Estimates, from a fitted model

# ML-estimated lattice contribution to the thermal conductivity [W/(m K)]; ML-estimated shear modulus [GPa]; ML-estimated average atomic volume [Å³/atom]; ML-estimated highest zone-centre phonon frequency [cm⁻¹]
B2 Be3 Ge3 P6 Sb2, 33.8 67 17.43 710
intermetallic GaRu0.97Au0.03, 9.6 90 13.65 230
palladium rhodium arsenide (Pd0.99Rh0.01As2), 11.8 61 17.80 270
europium beryllium antimonide (EuBe2Sb2), 6.6 34 22.7 430
intermetallic NiCoBi, 3.20 35 15.73 240
AlNbMo2, 21.9 110 15.81 360
SrAg2S2, 1.19 24 22.1 250
copper potassium phosphide (CuK2P), 1.36 11 26.4 360